Estimates for ideal, clean interfaces

At the estimated r²SCAN+rVV10 level, face-centered cubic Th(111) grown on hexagonal Mo₂GaC(0001) shows a work of separation of 3.99 J/m2.
At the estimated r²SCAN+rVV10 level, I4/mmm NbPd3(101) on Cmce Ga(111) shows a work of separation of 3.45 J/m2.
At the estimated r²SCAN+rVV10 level, MgCu2-type YPt₂(110) grown on cubic FeSi(110) (remark: this method failed a lab check: work of separation) shows a work of separation of 3.16 J/m2.
At the estimated r²SCAN+rVV10 level, cubic Nb₃Sn(110) grown on hexagonal Co(101̄1) shows a work of separation of 4.22 J/m2.
At the estimated r²SCAN+rVV10 level, cubic SnF₃(111) grown on cubic Ge(111) shows a work of separation of 0.58 J/m2.
At the estimated r²SCAN+rVV10 level, cubic Rb₂Te(111) grown on orthorhombic BaCO₃(100) shows a work of separation of 0.2 J/m2.
At the estimated r²SCAN+rVV10 level, hexagonal PtSb(101̄1) grown on cubic ZrIr₃(100) shows a work of separation of 3.42 J/m2.
According to estimated r²SCAN+rVV10, C2/m CoGe(100) on Fm-3m Cs2PtCl6(111) (remark: this method failed a lab check: work of separation) has a work of separation of 0.42 J/m2.
According to estimated r²SCAN+rVV10, rhombohedral KPrO₂(101̄4) grown on orthorhombic antiperovskite Ba₃GeO(010) has a work of separation of 0.69 J/m2.
According to estimated r²SCAN+rVV10, cubic SnF₃(100) grown on cubic TiNiSn(110) has a work of separation of 0.94 J/m2.
At the estimated r²SCAN+rVV10 level, orthorhombic CrB(111) grown on tetragonal MnPd(110) shows a work of separation of 3.64 J/m2.
At the estimated r²SCAN+rVV10 level, B1 LiH(100) grown on rhombohedral Ba₃Nb₂O₈(011̄2) shows a work of separation of 0.39 J/m2.
At the estimated r²SCAN+rVV10 level, cubic ZrRu(100) grown on rhombohedral CuRhO₂(101̄4) (remark: this method failed a lab check: work of separation) shows a work of separation of 4.47 J/m2.
According to estimated r²SCAN+rVV10, tetragonal NbRu(111) grown on anti-ThCr2Si2-type Gd₂BiO₂(101) has a work of separation of 2.72 J/m2.
According to estimated r²SCAN+rVV10, CoAl(110) on orthorhombic perovskite-type SrHfO₃(001) (remark: this method failed a lab check: a work of adhesion's change between two substrates) has a work of separation of 1.43 J/m2.
At the estimated r²SCAN+rVV10 level, cubic Co₂MnGa(100) grown on B1 ErAs(100) shows a work of separation of 2.99 J/m2.
At the estimated r²SCAN+rVV10 level, I4/mmm Bi2O2Te(103) on Cmcm Sr2Ta2O7(010) shows a work of separation of 0.58 J/m2.
According to estimated r²SCAN+rVV10, tetragonal CuInS₂(101) grown on tetragonal Sr₂ZnN₂(110) has a work of separation of 1.39 J/m2.
According to estimated r²SCAN+rVV10, Fd-3m La2Hf2O7(110) on Fm-3m Cs2PbCl6(110) has a work of separation of 0.65 J/m2.
At the estimated r²SCAN+rVV10 level, hexagonal Co(0001) grown on β-ZrMo₂O₈(111̄) (remark: this method failed a lab check: work of separation) shows a work of separation of 1.46 J/m2.
At the estimated r²SCAN+rVV10 level, Pm-3m TiTc(100) on P63/mmc Ti2AlC(0001) shows a work of separation of 4.92 J/m2.
At the estimated r²SCAN+rVV10 level, I4/mcm Hf2Si(101) on P63/mmc Ti2GaC(0001) shows a work of separation of 3.83 J/m2.
At the estimated r²SCAN+rVV10 level, mullite-type Bi₂Al₄O₉(010) grown on trigonal SrMg₂Sb₂(101̄1) shows a work of separation of 0.63 J/m2.
At the estimated r²SCAN+rVV10 level, Pm-3n Nb3Sn(110) on Pnma YAlO3(001) (remark: this method failed a lab check: work of separation) shows a work of separation of 2.23 J/m2.
According to estimated r²SCAN+rVV10, hexagonal Nb₂GaC(0001) grown on inverse perovskite Ti₃InN(111) has a work of separation of 4.11 J/m2.
At the estimated r²SCAN+rVV10 level, inverse perovskite Ti₃AlN(110) grown on cubic YIr₂(100) shows a work of separation of 4.49 J/m2.
According to estimated r²SCAN+rVV10, P-4m2 Si3Ge(112) [diamond structure (110)] on Fm-3m CdF2(110) has a work of separation of 2.04 J/m2.
At the estimated r²SCAN+rVV10 level, hexagonal CaAgAs(101̄0) grown on tetragonal Ba₂OTe(001) shows a work of separation of 0.69 J/m2.
According to estimated r²SCAN+rVV10, hexagonal HfB₂(101̄1) grown on CaF2-type NiSi₂(110) has a work of separation of 2.84 J/m2.
At the estimated r²SCAN+rVV10 level, simple cubic Po(100) grown on orthorhombic Fe₃Al₂Si₄(021) shows a work of separation of 1.37 J/m2.
According to estimated r²SCAN+rVV10, tetragonal AlInP₂(001) [zincblende (100)] grown on orthorhombic LaYO₃(100) has a work of separation of 1.02 J/m2.
At the estimated r²SCAN+rVV10 level, hexagonal ZnO(101̄0) grown on trigonal Ag₂BaS₂(101̄1) shows a work of separation of 0.8 J/m2.